These calculated values have been blurred a little, so none is exact

Compound; Space group; System; Method; Remark; Result
monoclinic HfO2; -; N on the O sublattice next to the Sr_Hf substitutional defect; approximate HSE06; "the host may rearrange around N_O–Sr_Hf(+4); N_O–Sr_Hf(+4) may not be converged"; energy of the +4/+3 transition above the valence band top 0.45 eV
4H-SiC; P63mc; complex of Ti at a Si site and interstitial O; approximate HSE06; -; binding energy (positive if they attract) (Fermi level at mid-gap) 1.25 eV
zinc-blende GaAs; -; Be_Ga substitution next to a lithium atom at an interstitial site; approximate HSE06; -; neutral-state association energy 1.88 eV
α-quartz SiO2; -; N at an O site paired with a P_Si substitution; approximate HSE06; -; binding energy, neutral complex from neutral partners 5.27 eV